Machine-learned estimates follow: all values approximate what the named method would give, and none is a calculation or measurement. Some random noise has been added.

The predicted interfacial segregation energy (energy at the preferred interface site, taking the semiconductor interior as zero) for substitutional Te on the Si site at the plane of contact between Zr5Si3 and Si(111) (remark: an idealized interface), using estimated r2SCAN, is about -1.90 eV.
Based on estimated r2SCAN, the segregation energy (energy change on moving the dopant from inside the semiconductor to its most stable interface site) for substitutional Bi on the Si site at the plane of contact between PdAs2 and Si(001) (remark: an idealized interface) is estimated at about -1.32 eV.
The dopant segregation energy (positive if the dopant prefers the semiconductor interior to every interface site) for the Pd2B/Si(001) interface with the Na interstitial (remark: an idealized interface), according to estimated r2SCAN, is about -2.10 eV.
Method: estimated r2SCAN; property: interfacial segregation energy (energy at the preferred interface site, taking the semiconductor interior as zero); structure: one S atom in place of a host Ge atom in the interfacial region of Ti5Si3/Ge(110) (remark: an idealized interface); value: -3.2 eV.
Q: What is the estimated r2SCAN minimum segregation energy (interface minus semiconductor interior, at the most favourable site) for Se on the Ge sublattice at an interface site in the Ni2Si/Ge(111) stack (remark: an idealized interface)? A: -2.07 eV.
The segregation energy (energy change on moving the dopant from inside the semiconductor to its most stable interface site) for an extra Pt atom between lattice sites at the interface that Ge(001) forms with V3Ir (relaxed from COD 1523683) (remark: an idealized interface), according to estimated r2SCAN, is -3.4 eV.
The value we adopt for the estimated r2SCAN segregation energy (best interface site versus semiconductor bulk, negative values favour pile-up) of Sb on a host lattice site at the junction of Sb and Ge(001) (remark: an idealized interface) is -0.62 eV.
The segregation energy (final minus initial energy as the dopant leaves the semiconductor interior for the best interface site) for one Mo atom in an interstitial position in the interfacial region of VSi2/Ge(110) (remark: an idealized interface), according to estimated r2SCAN, is about -3.6 eV.
